Estimates, from a fitted model

Columns: ML-estimated band gap [electron volts]; ML-estimated melting temperature [kelvin]
KCeS<sub>3</sub>: 2.2 1300
Ho<sub>4</sub>Ti(TeO)<sub>4</sub>: 0.18 1800
Fe<sub>2</sub>Se<sub>2.1</sub>S<sub>0.9</sub>O<sub>9</sub>: 2.6 960
SrPdTeO<sub>6</sub>: 2.0 1500
CsYbO<sub>2</sub>: 4.2 2000
monoclinic NiGaAsSe<sub>5</sub> (P2<sub>1</sub>/c, monoclinic): 1.1 870
TiLi0.08Tl0.92S2: 1.0 1300
K<sub>1.96</sub>Cs<sub>0.04</sub>VAgS<sub>4</sub>: 1.8 970
Rb9Sb13S24: 2.0 790
C<sub>3</sub>H<sub>6</sub>As<sub>4</sub>Br<sub>6</sub>: 2.5 380
SmBSb<sub>2</sub>S<sub>0.08</sub>O<sub>7.92</sub>: 3.6 1600
I<sub>0.2</sub>Br<sub>0.8</sub>: 1.9 340
Na0.85Rb0.15ScSe2: 2.2 1600
Mg<sub>0.66</sub>Mn<sub>0.34</sub>SiN<sub>2</sub>: 4.2 1900
orthorhombic Zn<sub>0.23</sub>Mg<sub>0.77</sub>As (Pbca, orthorhombic): 1.2 1200
Ag<sub>1.95</sub>Rb<sub>0.05</sub>PdO<sub>2</sub>: 0.31 1100